According to ML-r2SCAN, Th$_2$Al$_4$FeSe$_8$S in Pbcn, orthorhombic has a zero point energy of 34 meV/atom. At the ML-r2SCAN level, La$_2$Co$_3$V$_5$ in Ibam, orthorhombic shows an elastic constant (C66) of 31 GPa. According to ML-r2SCAN+rVV10 with HSE06 band edges, a Pt(110)/V$_2$O$_5$(001) stack (remark: this method failed a lab check) has a hole barrier of 2.5 eV. According to ML-r2SCAN+rVV10, Sc$_4$VSbTe$_{10}$ in Fm$\bar{3}$m, cubic has an absorption of a small sphere in water (400 to 700 nm) of 10 μm²/μm³. According to ML-r2SCAN, La$_2$Hf$_{16}$Ga in R3m, rhombohedral has an elastic constant (C44) of 43 GPa. At the ML-r2SCAN level, Ti$_3$CrC$_4$ in Cmmm, orthorhombic shows a Young's modulus of 487 GPa. According to ML-r2SCAN, AgTiVO$_5$ in Cc, monoclinic has an electron polaron mass of 3.3 m_e. According to ML-r2SCAN, ZnGa2Se2Te2 in C2 (at 300 K) has a four phonon percent of heat carrying phonons scattering of 8.